## a-Sc₀.₄₇Hf₀.₄₄Mg₀.₀₉Ox
ML-r2SCAN+rVV10 results
remark: a learned potential made the glass
formation energy E_f: -3.70 eV/atom

## Hf–Y–Fe metallic glass (79 at.% Hf, 13 at.% Y and 8 at.% Fe)
ML-r2SCAN meta-GGA results
remark: a learned potential made the glass
formation energy E_f: 0.14 eV/atom

## a-Y₀.₄₃Ti₀.₃₄Sr₀.₁₅Ge₀.₀₈Ox
ML-r2SCAN+rVV10 results
remark: a learned potential made the glass
formation energy E_f: -3.46 eV/atom

## a-LaSiOx (La:Si = 76:24)
ML-r2SCAN+rVV10 results
remark: a learned potential made the glass
formation energy E_f: -3.59 eV/atom

## a-Ge–Sb–Te (14 at.% Ge, 10 at.% Sb and 76 at.% Te)
ML-r2SCAN+rVV10 results
remark: a learned potential made the glass
formation energy E_f: 0.07 eV/atom

## a-Si-Zr-Al-O-N (cation ratio Si:Zr:Al = 67:17:16, N/(N+O) = 0.13)
ML-r2SCAN+rVV10 results
remark: a learned potential made the glass
formation energy E_f: -2.81 eV/atom

## a-Ge–Te (28 at.% Ge and 72 at.% Te)
ML-r2SCAN+rVV10 results
remark: a learned potential made the glass
formation energy E_f: 0.07 eV/atom

## amorphous Al44Mo28Ba28 oxide
ML-r2SCAN+rVV10 results
remark: a learned potential made the glass
formation energy E_f: -2.99 eV/atom